Surrogate-model predictions

{"compound": "wurtzite AlN", "space_group": "P63mc", "system": "Ge on Al's site next to Mn on Al's site", "method": "ML-estimated HSE06", "remark": "shallow levels aren't counted", "transition level above valence band (0/-2) [eV]": 5.15}
{"compound": "theta-Al2O3", "space_group": "C2/m", "system": "Si at the Al position neighboring Zn at the Al position (Si_{Al}–Zn_{Al})", "method": "ML-HSE06", "remark": "shallow levels aren't counted", "transition level above valence band (+1/0) [eV]": 0.47}
{"compound": "HfO2", "space_group": "Pca21", "system": "Al on Hf's site next to interstitial O", "method": "surrogate HSE06", "remark": "shallow levels aren't counted", "transition level above valence band (+1/0) [eV]": 1.35}